Within ML-r2SCAN+rVV10, Fr₂Sb₄S₇ [No. 2] is found to have an elastic constant C66 of 9.4 GPa.
PaMnCr10As4 [P-4m2] was studied in ML-r2SCAN, where its elastic constant C66 equals 75.6 GPa.
Within ML-r2SCAN, ZrTiAs2Te2 [Imm2] is found to have an elastic constant C66 of 57.6 GPa.
Within ML-r2SCAN, KBiO₂ [No. 15] is found to have an elastic constant C66 of 17.4 GPa.
Within ML-r2SCAN, NbOsP [No. 62] is found to have an elastic constant C66 of 159.5 GPa.
dicesium disulfide [No. 71] was studied in ML-r2SCAN+rVV10, where its elastic constant C66 equals 2.2 GPa.
Within ML-r2SCAN, Gd₃Bi₂ [No. 136] is found to have an elastic constant C66 of 40.5 GPa.
Ba₃PN [No. 63] was studied in ML-r2SCAN, where its elastic constant C66 equals 12.2 GPa.
Within ML-r2SCAN, GaSi5Ag8Ir4 [Pmmm] is found to have an elastic constant C66 of 58.9 GPa.
Li₂₄H₂₁F₂NO₃ [No. 1] was studied in ML-r2SCAN+rVV10, where its elastic constant C66 equals 25.7 GPa.
Within ML-r2SCAN, MnAl₂Sb₂ [No. 12] is found to have an elastic constant C66 of 27.2 GPa.
Within ML-r2SCAN, Ca₃Mg₂Pt₃Bi [No. 38] is found to have an elastic constant C66 of 37.9 GPa.
AgSr₂AlSe₄ [No. 121] was studied in ML-r2SCAN+rVV10, where its elastic constant C66 equals 25.8 GPa.
MnTiO₄ [No. 123] was studied in ML-r2SCAN+U, where its elastic constant C66 equals 96.2 GPa.
Within ML-r2SCAN, Ba₄Mg₃In [No. 123] is found to have an elastic constant C66 of 18.4 GPa.
Within ML-r2SCAN, Sr₂TmCu₂NbO₈ [No. 140] is found to have an elastic constant C66 of 104.4 GPa.
Within ML-r2SCAN, CoRh₄Pt₄ [No. 139] is found to have an elastic constant C66 of 84.7 GPa.
TeCu6Au [P4/mmm] was studied in ML-r2SCAN, where its elastic constant C66 equals 33.9 GPa.
Within ML-r2SCAN, Na₂CaV₄O₁₂ [No. 125] is found to have an elastic constant C66 of 31.7 GPa.
FeSc₂(P₂O₇)₂ [No. 2] was studied in ML-r2SCAN+U, where its elastic constant C66 equals 45.3 GPa.
CaLaAuSi₃ [No. 69] was studied in ML-r2SCAN, where its elastic constant C66 equals 47.6 GPa.
LaRuSnIn2 [I4mm] was studied in ML-r2SCAN, where its elastic constant C66 equals 30.6 GPa.
Within ML-r2SCAN, HfInSi [No. 63] is found to have an elastic constant C66 of 72.4 GPa.
Within ML-r2SCAN, LaSnRhAg₂ [No. 129] is found to have an elastic constant C66 of 25.6 GPa.
Ba₂Ni₂SnGe₁₀ [No. 127] was studied in ML-r2SCAN, where its elastic constant C66 equals 35.3 GPa.
Within ML-r2SCAN, ScTiAgZn [No. 99] is found to have an elastic constant C66 of 62.5 GPa.
Within ML-r2SCAN, Zn₂MnPt₂O₈ [No. 2] is found to have an elastic constant C66 of 43.5 GPa.
Sr2NdCu2RhO7 [Ima2] was studied in ML-r2SCAN, where its elastic constant C66 equals 54.6 GPa.
Within ML-r2SCAN, Sc6Ni5 [Immm] is found to have an elastic constant C66 of 42.4 GPa.
Within ML-r2SCAN+rVV10, SrAgSb₂ [No. 129] is found to have an elastic constant C66 of 27.6 GPa.
Within ML-r2SCAN, Ba₂₄CeIr₃Pt₅Au₆ [No. 10] is found to have an elastic constant C66 of 11.2 GPa.
Sr₃Ag₄P₄ [No. 71] was studied in ML-r2SCAN, where its elastic constant C66 equals 38.5 GPa.